Values estimated by a neural network (not simulated directly):

AlH8N4Na (#9) by ML-HSE -> predicted bandgap energy 4.66 eV
CdAsPO6 (P-6c2) by ML-DD-r2SCANH with spin-orbit coupling -> predicted bandgap energy 6.26 eV
O7PbRbV2 (#123) by ML-HSE -> predicted bandgap energy 1.23 eV
O11Sc4Sm4 (#1) by ML-HSE (remark: 4f levels left out) -> predicted bandgap energy 1.70 eV
Rb2Se4TmU (#22) by ML-HSE (remark: 4f levels left out) -> predicted bandgap energy 1.10 eV
Be2Li3N4P (#11) by ML-DD-RSH-CAM -> predicted bandgap energy 5.92 eV
PtSe4W (#11) by ML-HSE -> predicted bandgap energy 0.04 eV
B3GdO10Y2 (#6) by ML-HSE -> predicted bandgap energy 5.49 eV
KTlMgTe2 (P3m1) by ML-HSE06 with spin-orbit coupling -> predicted bandgap energy 1.71 eV
H13C16BrClO6F (#2) by ML-HSE -> predicted bandgap energy 3.63 eV
Li4CaAs2 (R-3m) by ML-HSE -> predicted bandgap energy 1.55 eV
Hf7O16W (#225) by ML-DD-RSH-CAM -> predicted bandgap energy 3.19 eV
CdO8PbPu2 (#65) by ML-HSE -> predicted bandgap energy 2.14 eV
As4Be8P12Si7Zr (#1) by ML-HSE -> predicted bandgap energy 1.42 eV
LiNdO8S2 (#2) by ML-HSE (remark: 4f levels left out) -> predicted bandgap energy 7.67 eV
F6NaRb2Rh (#225) by ML-HSE -> predicted bandgap energy 4.53 eV